ML-HSE predicts that TlNaTeF6 (#163) has a predicted bandgap of 4.68 eV.